L12 ScRh3(100)/cubic MgAl2O4(110) stack / ML-r2SCAN+rVV10 / closest atomic contact across the interface: 2.05 Å